Neural-network predictions for possibly hypothetical materials

- Zn₄TiO₅ (zinc titanium oxide) (No. 6), neutral O vacancy (V_{O}): ML-r²SCAN net magnetic moment of the vacancy supercell relative to the pristine supercell 0.001 μB